Properties predicted by machine learning for real and hypothetical materials:

YNaCsBr₅ (C2/c) by ML-r²SCAN+rVV10 -> predicted energy gap 4.59 eV
amorphous Co78B14Mo8 by ML-r²SCAN (remark: a learned potential made the glass) -> formation energy relative to the pure elements 0.10 eV per atom
Ta6W2Mo (C2/m) by ML-r²SCAN -> predicted energy gap 0.00 eV
monolayer PtTe2 on IrTe2 by ML-r²SCAN+rVV10 -> unrelaxed W_sep 0.53 J m-2
film of Ir₂P on GaP(100) by ML-r²SCAN with HSE06 band edges (remark: this method failed a lab check) -> Schottky barrier height for electrons 1.16 eV
Ni₁₆O₁₅N (Im-3m) by ML-r²SCAN0 -> formation energy per atom -1.16 eV per atom
In₃Ag₂PtLa₃ (P-62m) by ML-r²SCAN -> G-modulus 27.1 GPa
ZnMg₃Sr₄S₈ (R3c) by ML-r²SCAN+rVV10 -> effective mass of a hole (m*h) 1.53 m₀
Sr10Ca2Th3Ga12Re3 (I4/mmm), (116) surface by ML-GGA-PBEsol -> surface energy γ 0.77 J m-2
film of Ni₂In on ZnSe(110) by ML-r²SCAN -> γ_int 0.48 J m-2
TlF5 (Pbcm), (001) surface, from the bulk band edges by ML-r²SCAN+U+rVV10 -> ionisation energy 10.46 eV
SnAuPd (F-43m) by ML-r²SCAN -> plasma energy ħω_p 8.23 eV
RhInAl₆Li₂ (P2₁/m) by ML-r²SCAN -> predicted energy gap 0.00 eV
C18H12 (C2/c) by ML-r²SCAN+rVV10 -> effective mass of electrons 2.32 m₀
FeLiK₂Cl₆ (C2/m) by ML-r²SCAN+U and HSE06 -> static relative permittivity 9.5
amorphous Ge37O63 by ML-r²SCAN+D3 (remark: a learned potential made the glass) -> energy of formation (E_form) -2.00 eV per atom